{"compound": "amorphous Hf0.9La0.1O1.78N0.114", "method": "ML-r²SCAN+rVV10", "remark": "a learned potential made the glass", "average cation coordination": 6.42}